Compound, Symmetry, System, Functional, Remark, Result
Si₀.₆₅Ta₀.₂₅Ti₀.₁OxNy glass (N/(N+O) = 0.22), -, -, ML-r2SCAN, a learned potential made the glass, E_form -2.45 eV atom⁻¹
"film of cubic BaSe(100) on monoclinic MgWO₄(010), coincidence cell 2", -, -, ML-r2SCAN+rVV10 with HSE06 band edges, -, VBO (BaSe relative to MgWO₄) 2.82 eV
PdCoZn₃Al₂Y₇, P3̄m1, (0001) surface, ML-PBEsol, -, work function Φ 3.15 eV
Cd3BeTe4, P-43m, (100) surface, ML-r2SCAN+rVV10, -, surface formation energy 0.50 J/m^2
C₁₅H₁₇AuBrN₅, P1̄, -, ML-HSE06, -, predicted energy band gap 3.86 eV
KHf₂Sb₃O₁₂, R3̄m, -, ML-r2SCAN, -, static dielectric constant ε_0 14.6
Sn₃Ta₂Ba₃S₁₁, R3m, -, ML-r2SCAN+rVV10, -, ΔE_f -1.33 eV atom⁻¹
Ta₂Bi₂BaO₉, Aea2, -, ML-HSE06, -, high-frequency relative permittivity 4.85
ordered Mg₀.₇₅Zn₀.₂₅Te, P4̄3m, -, ML-r2SCAN+rVV10, -, "isotope-pure κ_ph at room temperature, averaged over directions (BTE, r2SCAN) 11.4 W m⁻¹ K⁻¹"
PbBa₄S₂, Cmcm, (111) surface, ML-r2SCAN+rVV10, -, surface formation energy 0.52 J/m^2
Imm2 Cu2SnTe3(010) on I-42d CaGeN2(110), -, -, ML-r2SCAN+rVV10, this method failed a lab check, work of separation 0.78 J/m^2
TlNb₁₈NaCs₂I₃₉F₉, Fm3̄m, -, ML-r2SCAN, -, static dielectric constant ε_0 9.1
InCuSb, C2/m, -, ML-r2SCAN, -, modulus of elasticity in shear 17.9 GPa
RhYN₂, R3̄m, -, ML-r2SCAN, -, effective mass (holes) 0.76 m_e
"PbTiO₃/KSbO₃ interface, strained to KTaO₃ (001)", -, -, an ML model of a dielectric-dependent hybrid + spin-orbit coupling, this method failed a lab check, CBO (KSbO₃ relative to PbTiO₃) -2.36 eV
BaBPO5, P3221, "C on O's site, in the growth that favours it most", ML-r2SCAN with HSE06 band edges, further charges may be stable, ΔH_f (E_F = E_VBM + E_g/2) 4.10 eV
Al₄CO₄, Cmc2₁, substitutional B impurity at the C site, ML-HSE06, further charges may be stable, (0/+) charge transition level above the VBM 1.21 eV
RuAl(110) on YF3(010) (β-YF3 structure), -, -, ML-r2SCAN+rVV10 with HSE06 band edges, -, n-SBH 3.68 eV
Si₀.₀₄B₀.₇₈N₀.₁₈ glass (2.456 g/cm3), -, -, ML-r2SCAN+rVV10, a learned potential made the glass, modulus of elasticity 312 GPa
TlMg₆SbS₉, P2₁, -, ML-r2SCAN+rVV10, -, modulus of elasticity in shear 16.5 GPa
Al₈Ba₂S₁₃, Pm, -, ML-HSE06+D3, -, predicted energy band gap 3.67 eV
ordered ZnSnAs₁.₅P₀.₅, C2, Zn vacancy, ML-r2SCAN with HSE06 band edges, further charges may be stable, (-/0) charge transition level above the VBM 0.21 eV
As₂₇Bi₄₄Se₂₉ glass, -, -, ML-r2SCAN+rVV10, a learned potential made the glass, E_form -0.12 eV atom⁻¹
XeTe₂O₂F₁₀, P2₁/c, -, ML-r2SCAN+rVV10, -, effective mass (holes) 9.1 m_e
Au₉Mo₂Bi₆O₂₀, R3̄, -, ML-r2SCAN, -, predicted energy band gap 0.13 eV
Co₅Fe₆Mn, Cmmm, (151) surface, ML-r2SCAN, -, H adsorption energy (r2SCAN) -0.76 eV
GeCl₂F₂, C2/c, -, ML-r2SCAN+rVV10, -, m_e* 0.78 m_e
monolayer MoS2 on Y(0001), -, -, ML-r2SCAN+rVV10 with HSE06 band edges, this method failed a lab check, n-SBH 0.53 eV
Re(0001) on LiCl(110) (rock salt structure), -, -, ML-r2SCAN+rVV10, this method failed a lab check, work of separation 0.65 J/m^2
Ga₃Mo deposited on amorphous Al₂O₃, -, -, ML-r2SCAN, a learned potential made the glass; this method failed a lab check, metal gate effective work function 3.99 eV
FrNa2NbSe4, C2/c, "Se migration by the interstitial mechanism, path: the easiest", ML-r2SCAN on a learned potential's paths, -, barrier height for migration 0.44 eV
ordered Ba₀.₂₅Sr₀.₇₅, R3̄m, "neutral Ba vacancy, Ba-rich", ML-r2SCAN, -, energy of formation 1.03 eV